compound & symmetry & theory & resistivity scaling figure of merit ρλ for the best axis [×10⁻¹⁶ Ω m²] \\
\hline
NiCu3 & P4/mmm & ML-r2SCAN & 8 \\